Estimates, from a fitted model

Table. ML-estimated a lattice parameter [ångströms].
hexagonal Sr6Cr2Te10 [P-62c], 10.0
tetragonal LaTeSe2Al [P4/nmm], 8.1
hexagonal CeAgSn [P63mc], 4.75
cubic La21Sb7Rh8C12 [Fm-3m], 8.4
tetragonal Cd3As1.5P0.5 [P42/nmc], 10.1
trigonal Tl2Ge3PdO9 [P-3c1], 8.4
Mg2TbSi2 [I4/mmm], 4.78
rhombohedral SrNi2As2O8 [R-3], 5.15
cubic CdTe0.92Se0.08 [F-43m], 6.7
hexagonal SmRhPb [P-62m], 7.7
TbSbPd2 [Fm-3m], 6.8
NiSnO2 [R-3m], 4.21
trigonal Tl2Sn(InS3)2 [P-3], 6.4
hexagonal Ti0.75Zr4.25Sn3 [P63/mcm], 8.5
tetragonal Ga2Sn3HgI [I-4], 9.0
Sr9Ni7Cl2O15 [P6/mmm], 5.64
cubic Ga4Pd3 [Ia-3d], 7.3
KMgVF6 [P42/mnm], 6.7
MgCu4Sn-type YMgNi4, 6.7
Na8CeS6 [R-3], 8.3
cubic Na13As4N10Cl3 [Fm-3m], 8.8
tetragonal Rb2CaV4O12 [P4/mmm], 8.3
tetragonal SmZnAsF [P4/nmm], 4.06
tetragonal HoIr2Ge2 [I4/mmm], 4.15